Estimated by a model fitted to DFT

Compound	Space group	Case	Theory	Result
zincblende CdTe	-	Sn-S pair (Sn_Cd–S_Te)	ML-estimated HSE06	association energy (positive means attraction) for p-type limit, E_F = E_v 0.05 eV
monoclinic HfO2	-	Na-C pair (Na_i–C_Hf)	surrogate HSE06	association energy (positive means attraction) for C_Hf (q = 0) + Na_i (q = +1) ⇌ (C_Hf–Na_i) (q = +1) 1.17 eV
indium gallium zinc oxide (InGaZnO4)	P2/m, No. 10	Sn-Cd pair (Sn_Ga–Cd_Ga), ordered arrangement of the alloy atoms	estimated HSE06	association energy (positive means attraction) for n-type limit, E_F = E_c 0.43 eV
zincblende AsGa	F-43m, No. 216	O-Mo pair (O_i–Mo_Ga)	estimated HSE06	association energy (positive means attraction) for Mo_Ga (q = 0) + O_i (q = 0) ⇌ (Mo_Ga–O_i) (q = 0) 0.23 eV
wurtzite GaN	P63mc	Ni on Ga's site next to P on N's site	ML-HSE06	association energy (positive means attraction) for Ni_Ga (q = 0) + P_N (q = 0) ⇌ (Ni_Ga–P_N) (q = 0) 0.8 eV
2H-S2W	-	Ta-Ga pair (Ta_W–Ga_S)	ML-estimated HSE06	association energy (positive means attraction) for neutral pair from neutral constituents 0.92 eV
alpha-Al2O3	-	Co-F pair (Co_i–F_O)	surrogate HSE06	association energy (positive means attraction) for F_O (q = +1) + Co_i (q = +3) ⇌ (F_O–Co_i) (q = +4) -1.12 eV
Si-I	-	Cu-Te pair (Cu_i–Te_Si)	surrogate HSE06	association energy (positive means attraction) for Te_Si (q = 0) + Cu_i (q = 0) ⇌ (Te_Si–Cu_i) (q = 0) 0.61 eV
beta-Ga2O3	-	O-Mn pair (O_i–Mn_i)	ML-predicted HSE06	association energy (positive means attraction) for Mn_i (q = +1) + O_i (q = -1) ⇌ (Mn_i–O_i) (q = 0) 2 eV
monoclinic O2Zr	-	Ni-vacancy pair (Ni_i–v_Zr)	surrogate HSE06	association energy (positive means attraction) for E_F = E_v + E_g/2 3.68 eV
wurtzite AlN	P63mc	Li on Al's site next to P on Al's site	ML-estimated HSE06	association energy (positive means attraction) for Li_Al (q = 0) + P_Al (q = +2) ⇌ (Li_Al–P_Al) (q = +2) 0.68 eV
molybdenite (MoS2)	P63/mmc, No. 194	W-Be pair (W_Mo–Be_Mo)	ML-estimated HSE06	association energy (positive means attraction) for Be_Mo (q = -3) + W_Mo (q = 0) ⇌ (Be_Mo–W_Mo) (q = -3) -0.12 eV